Estimates for ideal, clean interfaces

cubic PaAs(100) on an orthorhombic PbZrO3(001) substrate by surrogate r²SCAN+rVV10 (remark: this method failed a lab check: work of separation) → work of separation 1.94 J/m²
hexagonal Mg(0001) on a cubic AlAs(111)A substrate by surrogate r²SCAN+rVV10 (remark: this method failed a lab check: work of separation) → work of separation 1.02 J/m²